# Predictions of a model fitted to DFT for known or invented materials (not simulated directly)

1. Ag8Zn2Ga (C2/m): ML-r2SCAN colour parameter L* 90.9
2. Sc2TiMg (P4/mmm): ML-r2SCAN colour parameter L* 79.1
3. Eu3GaBi2 (C2/m): ML-r2SCAN+rVV10 colour parameter L* 68.3
4. Y2Mg4Sc11Ir4Ru (No. 166): ML-r2SCAN colour parameter L* 75.3
5. palladium sulfide (No. 160): ML-r2SCAN colour parameter L* 78.3
6. Pd2Mn4Ag (No. 12): ML-r2SCAN colour parameter L* 78.2
7. LaN2Pd2 (No. 139): ML-r2SCAN colour parameter L* 67.8
8. GaZr2 (No. 12): ML-r2SCAN colour parameter L* 77.2
9. Fe3AlGe2 (No. 191): ML-r2SCAN colour parameter L* 77.1
10. Mg4V2Ge2Ir4Rh3 (P-6): ML-r2SCAN colour parameter L* 79.7
11. Sr2CaZn7BiPt2 (No. 12): ML-r2SCAN colour parameter L* 80.2
12. Ho15Mg10Ni3BiRh2 (No. 193): ML-r2SCAN colour parameter L* 79.0
13. Ca3Mg5In10Pt6 (No. 25): ML-r2SCAN colour parameter L* 82.3
14. LaZnNi2As2F2 (P4/mmm): ML-r2SCAN colour parameter L* 67.0
15. Hf4GaC2S (No. 187): ML-r2SCAN colour parameter L* 74.8
16. LaY5Cu4 (No. 123): ML-r2SCAN colour parameter L* 77.5
17. CaCu2Zr3 (No. 191): ML-r2SCAN colour parameter L* 79.9
18. CeSc2PdO (No. 123): ML-r2SCAN colour parameter L* 76.0
19. Fe4GeTeSe2 (P2/m): ML-r2SCAN colour parameter L* 74.6
20. Y2W3PtSi4 (No. 115): ML-r2SCAN colour parameter L* 75.9
21. La4AuSc3 (No. 123): ML-r2SCAN colour parameter L* 82.7
22. Nb3MoCrSiB2 (No. 42): ML-r2SCAN colour parameter L* 77.8
23. Ca6TiBi2 (No. 189): ML-r2SCAN colour parameter L* 69.3
24. ZrAgRu2 (P4/mmm): ML-r2SCAN colour parameter L* 79.6
25. Ta15Zn2Pd4 (No. 15): ML-r2SCAN colour parameter L* 82.1
26. Ag2MgGa2 (C2/m): ML-r2SCAN colour parameter L* 88.9
27. terbium arsenide (No. 225): ML-r2SCAN colour parameter L* 65.8
28. MgFe2Sn2C (P21/c): ML-r2SCAN colour parameter L* 76.7
29. Mo3AlC4 (No. 216): ML-r2SCAN colour parameter L* 75.1
30. Ca6MnCo3Sn2Pt16 (No. 160): ML-r2SCAN colour parameter L* 80.6
31. Cu4Co (No. 71): ML-r2SCAN colour parameter L* 84.9
32. ScMn6Al6 (Immm): ML-r2SCAN colour parameter L* 77.8